Ta6Ti15Nb2Rh in Fmm2 by ML-DFT (r2SCAN) => average linear thermal expansivity at room temperature 7.4 ppm/°C
Fm-3m Na2S(111) on Pm-3m K3AuO(100), fit 2 by ML-r2SCAN+rVV10 with HSE06 band edges => valence band offset (film relative to the substrate) -1.74 eV
In0.125Ga0.875As/Al0.25Ga0.75As0.625Sb0.375 heterostructure, (001) orientation, at the in-plane lattice constant of GaAs by ML-HSE06 + SOC (remark: this method failed a lab check) => conduction band offset (second layer relative to the first layer) 0.45 eV
CuScSnS3 in P21/m by ML-r2SCAN+rVV10 => mh* 1.07 m0
cubic Sc2O3 (110) deposited on tetragonal Ba2OTe (001) by ML-r2SCAN+rVV10 with HSE06 band edges => valence band offset (film relative to the substrate) -2.23 eV
Zr5Ga2Bi in I4/mcm by ML-DFT (r2SCAN) => estimated band gap 0.00 eV
Ge2Mo2N5 in R3m, (10-10) surface by ML-DFT (PBEsol) => surface energy 2.26 J/m^2
Cu21Ag19 in P1 by ML-DFT (r2SCAN) => Drude plasma energy ħΩ_p 7.12 eV
Nb2WO8 in P1 by ML-r2SCAN+rVV10, averaged at 300 K => direction-averaged hole mass 3.7 m0
TlPuVCl6 in P-31c by ML-r2SCAN+U+rVV10 => mh* 16.3 m0
amorphous Nb56Ti44 oxide by ML-DFT (r2SCAN) (remark: a learned potential made the glass) => dielectric constant κ (static) 27.6
Li5FeMgCe5O16 in C2221 by ML-DFT (r2SCAN) => rigidity modulus 64 GPa
K2Cd2O3 in P21/c by ML-DFT (r2SCAN) => electron effective mass 0.274 m0
In0.5Ga0.5As0.9375Sb0.0625/In0.875Ga0.125As0.625P0.375 heterostructure, (001) orientation, at the in-plane lattice constant of GaAs by ML-HSE06 + SOC (remark: this method failed a lab check) => conduction band offset (second layer relative to the first layer) -0.03 eV
amorphous Ge19Se43S38 (at.%) by ML-r2SCAN+rVV10 (remark: a learned potential made the glass) => volumetric mass density 3.37 g/cc
C12H18Cu4I4N4 in P-1 by ML-r2SCAN+rVV10 => electron effective mass 5.4 m0
Ti4Au2InN2 in P63/mmc, V_N^{0}, N-rich by ML-DFT (r2SCAN) => energy of formation 4.33 eV
PtGe in Cmcm, (001) surface by ML-r2SCAN+rVV10 => work function 4.79 eV
ordered Mn8Zn3Si11.5Sn0.5Te in P63/mmc by ML-DFT (r2SCAN) => incompressibility 108 GPa
Li2HfWN4 in Pmn21 by ML-r2SCAN+rVV10 => estimated band gap 2.78 eV
HfScAs(112) surface in Pnma by ML-DFT (r2SCAN) => work function 3.63 eV
amorphous La2O3–B2O3 (51 mol% La2O3, 49 mol% B2O3) by ML-r2SCAN+rVV10 (remark: a learned potential made the glass) => volumetric mass density 4.93 g/cc
LaAuS2 in R-3m by ML-r2SCAN+rVV10 => formation energy per atom -1.52 eV per atom
Zn2Po2GeRu2PtF16 in Cmmm by ML-hybrid DFT (HSE06) => ε∞ 3.19